| compound | symmetry | system | theory | remark | result |
|---|---|---|---|---|---|
| amorphous Ga₀.₁₂As₀.₃₇S₀.₅₁ | - | - | ML-r2SCAN with HSE06's shift | a learned potential made the glass; this method failed a lab check | estimated optical band gap E_g from the Tauc plot 1.65 eV |
| tetragonal ZrPb₂SiO₆ | P4mm | neutral missing Pb atom, Pb-rich | ML-r²SCAN | - | formation enthalpy 4.49 eV |
| amorphous SiZnOxNy (Si:Zn = 55:45, O:N = 63:37) | - | - | ML-r2SCAN+rVV10 | a learned potential made the glass | elastic modulus 116 GPa |
| tetragonal LiCsO | I4/mmm | native O interstitial | ML-r2SCAN+rVV10 with HSE06 band edges | further charges may be stable | (0/-1) CTL above the VBM 2.07 eV |
| MnV6Ru5 | Immm | - | ML-r²SCAN | - | formation energy -0.27 eV atom⁻¹ |
| YB₂(112̄0) contact on ZnO(101̄0) | - | - | ML-r2SCAN+rVV10 with HSE06 band edges | this method failed a lab check | n-type SBH -0.25 eV |
| rhombohedral TmNaS₂ | R3̄m | at 300 K | ML-r2SCAN+rVV10 | - | lattice thermal conductivity κ_l in the absence of isotopic disorder 5.2 W/m·K |
| La0.5Bi0.5InO3/SrTi0.75Ge0.25O3 on PbHfO3(001) | - | - | an ML model of a dielectric-dependent hybrid+SOC | this method failed a lab check | conduction band lineup (SrTi₀.₇₅Ge₀.₂₅O₃ measured from La₀.₅Bi₀.₅InO₃) -1.03 eV |
| tetragonal In₃₁MnO₃₂ | I4mm | - | ML-r²SCAN | without LO-TO splitting | highest Γ-point phonon frequency 586 cm-1 |
| NaSn2Se4 | R-3m | (10-17) surface | ML-r2SCAN+rVV10 | - | surface energy 0.31 J/m² |
| GaAs0.1875Sb0.8125/ZnS0.5Se0.5 on ZnS0.5Se0.5(110) | - | - | ML-HSE06+SOC | this method failed a lab check | conduction band lineup (ZnS₀.₅Se₀.₅ measured from GaAs₀.₁₈₇₅Sb₀.₈₁₂₅) 0.35 eV |
| monoclinic Sn₈Ce | P2₁/m | - | ML-r²SCAN | - | estimated bandgap 0.00 eV |
| Ag2InGaTe4 | I-4 | - | ML-r2SCAN+rVV10 | without LO-TO splitting | highest Γ-point phonon frequency 200 cm-1 |
| amorphous Al₀.₅₆Ca₀.₃P₀.₁₄O₁.₄₉ | - | - | ML-r2SCAN with HSE06's shift | a learned potential made the glass; this method failed a lab check | estimated optical band gap E_g from the Tauc plot 5.97 eV |
| cubic Sc₄BePbS₈ | F4̄3m | - | ML-HSE06 | - | estimated bandgap 1.46 eV |
| monoclinic V₂Cs₄S₇ | C2/m | - | ML-HSE06 | - | estimated bandgap 2.05 eV |
| M'-type TaErO₄ | - | - | ML-r²SCAN | - | optical dielectric constant calculated with r2SCAN 4.33 |
| amorphous Bi₂₁Mg₁₄Ta₆₅ | - | - | ML-r²SCAN | a learned potential made the glass; the modulus is about 15% above a fully relaxed glass's | elastic modulus 87 GPa |
| triclinic Y₁₃Mg₃AsPdPt₄ | P1 | - | ML-r²SCAN | - | shear modulus of elasticity 22.2 GPa |
| triclinic C₁₄H₁₈N₂OS | P1̄ | (102) surface plane | ML-r²SCAN | - | surface energy 0.06 J/m² |
| K4BaSi3O9 | C2 | - | ML-r²SCAN | - | effective mass (holes) 12.0 m_e |
| rhombohedral WB₂S₄ | R3m | - | ML-r2SCAN+rVV10 | - | shear modulus of elasticity 45.3 GPa |
| Be2ZnS3 | Cc | Zn on S's site | ML-HSE06 | further charges may be stable | (0/-1) CTL above the VBM 3.26 eV |
| Ag2MgGeO4 | I-4 | N on O's site | ML-DD-RSH-CAM | further charges may be stable | (+1/0) CTL above the VBM 0.83 eV |